Estimates, from a fitted model

# ML-estimated static dielectric constant; ML-estimated Debye temperature Θ_D [kelvin]; ML-estimated bandgap [eV]
NaKSiFe₃HO₈ 10.3, 455, 2.31
PrTaTiMnO₈ 40.5, 460, 2.17
Ba₂Ni₀.₈₇Zn₀.₁₃WO₆ 17.9, 393, 3.27
PrErTiNb₄O₁₅ 37.3, 446, 3.38
Sr₂Ti(SiS₄)₂ 16.0, 296, 2.18
AsAg(BrO₄)₂ 8.5, 236, 3.15
LaMgFeO₄ 22.5, 519, 2.46
Ba₂Ho₀.₉₇Er₀.₀₃NbCe₀.₀₁₈O₆.₀₃₆ 39.7, 436, 3.79
Ba₄ErFe₃O₁₀ 19.2, 361, 2.34
ordered Ba₀.₅Ca₀.₅AsHO₄ 9.7, 370, 5.20
Al₂B₂CuO₇ 7.0, 725, 3.44
Ce₂Ir₇Cl₂O₁₇ 13.5, 318, 1.02
NaNb2NdO7 43.7, 430, 3.64
Cs₂BiP₀.₈V₀.₂WO₈ 17.1, 234, 2.89
O6SbTbTi 19.1, 480, 3.31
K12Ca2LaAsO11 10.2, 315, 3.51